Surrogate-model predictions

[ML-estimated HSE06] diamond cubic Si in Fd-3m, Ga on the Si sublattice in the first coordination shell of Be at an interstitial site (remark: shallow levels aren't counted): energy of the +1/-1 transition above the valence band top = 1.08 eV
[ML-HSE06] monoclinic HfO2 in P21/c, nearest-neighbor pair of a fluorine interstitial and a beryllium atom occupying a hafnium site: complex binding energy with E_F at the conduction band's bottom = 0.06 eV
[ML-predicted HSE06] α-Al2O3, Cd_Al-Lu_Al pair (remark: shallow levels aren't counted): +2/+1 thermodynamic level (from VBM) = 0.09 eV
[surrogate HSE06] β-Ga2O3, Ba on the Ga site next to Li in place of one Ga atom: binding energy associated with Ba_Ga(0) + Li_Ga(0) → Ba_Ga–Li_Ga(0) = 2.32 eV
[ML-HSE06] 4H-SiC in P6_3mc, complex formed by titanium at the silicon position and vanadium at the carbon position: binding energy (positive if they attract) (Ti_Si(0) + vanadium_C(+2) → Ti_Si–vanadium_C(+2)) = 0.78 eV
[surrogate HSE06] B4 ZnO, scandium replacing a zinc atom beside a fluorine atom occupying an oxygen site: binding energy (attraction positive) for F_O(+1) + Sc_Zn(+1) → F_O–Sc_Zn(+2) = -0.66 eV
[ML-HSE06] Hf0.5Zr0.5O2 in hafnia's polar orthorhombic form, with Hf and Zr in alternate (001) planes, first-neighbour pair formed by an extra Li atom between lattice sites and Mg on the Hf sublattice (remark: shallow levels aren't counted): ε(+1/-1) above the valence band maximum = 0.91 eV
[ML-estimated HSE06] bulk 2H-WSe2, Li occupying one W site in the first coordination shell of an extra Li atom between lattice sites: energy gain upon Li_W(-2) + Li_i(+1) → Li_W–Li_i(-1) = 1.23 eV
[estimated HSE06] wurtzite GaN, Li on Ga's site next to interstitial N: fixed-charge binding energy (q = +1) = 3.47 eV
[ML-predicted HSE06] zircon-type HfSiO4, first-neighbour pair formed by a single Hf vacancy and the Si vacancy (remark: shallow levels aren't counted): E(-2/-4) − E_VBM = 2.41 eV
[surrogate HSE06] crystalline InGaZnO4, with Ga and Zn ordered in rows, Nb_Zn-F_i complex: binding energy of the neutral pair = 2.81 eV
[surrogate HSE06] wurtzite AlN, In_Al-W_Al complex (remark: shallow levels aren't counted): +1/0 level, VBM-referenced = 3.9 eV